Hf3Ir3CuGe2 (Cmcm)
functional: ML-r2SCAN
intensity reflection coefficient at 450 nm: 47.4 %

Mn22CoC6 (Fm-3m)
functional: ML-r2SCAN
Im ε_inter at ħω = 1.25 eV: 33.4